Surrogate-model predictions

estimated DFT-HSE06 run on 3C-silicon carbide, B-Al pair (B_C–Al_C) finished: binding energy of the complex (Al_C× + B_C′ → (Al_C-B_C)′, positive if bound) = 0.49 eV